Estimated by a model fitted to DFT

compound; theory; remark; result
I-42m Cu2WS4(001) on P4/nmm LaSF(001); ML-estimated r2SCAN+rVV10; -; ideal work of separation (W_sep) 0.26 J m⁻²
R-3m CsICl2(01-12) on P-3m1 HfS2(0001); ML-estimated r2SCAN+rVV10; -; ideal work of separation (W_sep) 0.16 J m⁻²
LaZn5(0001) [P6/mmm]/InTaO4(010) [P2/c] junction; ML-estimated r2SCAN+rVV10; this method failed a lab check: work of separation; ideal work of separation (W_sep) 1.83 J m⁻²
Fm-3m YSe(100) on P63/mcm Hf5Ge3(10-10); ML-estimated r2SCAN+rVV10; -; ideal work of separation (W_sep) 1.99 J m⁻²
Fm-3m ScSb(100) on I-4 ZnIn2Te4(100); ML-estimated r2SCAN+rVV10; this method failed a lab check: work of separation; ideal work of separation (W_sep) 0.31 J m⁻²
Pd2Ge(10-10) [P-62m]/Si(100) [Fd-3m] junction; ML-estimated r2SCAN+rVV10; this method failed a lab check: work of separation; ideal work of separation (W_sep) 2.52 J m⁻²
F-43m InAs(110) on P63mc GaN(0001)A; ML-estimated r2SCAN+rVV10; -; ideal work of separation (W_sep) 1.31 J m⁻²
P42/mnm IrO2(100) on P63/mmc WS2(0001); ML-estimated r2SCAN+rVV10; this method failed a lab check: work of separation; ideal work of separation (W_sep) 0.35 J m⁻²
I41md NbAs(001) on Pm-3m Ti3AlN(110); ML-estimated r2SCAN+rVV10; -; ideal work of separation (W_sep) 4.46 J m⁻²
GaS(0001) [P63/mmc]/MgB7(001) [Imma] junction; ML-estimated r2SCAN+rVV10; -; ideal work of separation (W_sep) 0.42 J m⁻²
Zr3GeO8(001) [I-42m]/ScTaO4(010) [P2/c] junction; ML-estimated r2SCAN+rVV10; -; ideal work of separation (W_sep) 2.44 J m⁻²
Cu(001)/Pd2Si(10−11) stack; ML-estimated r2SCAN+rVV10; this method has passed no lab check, and failed one on pairs that react; separation work 2.73 J m⁻²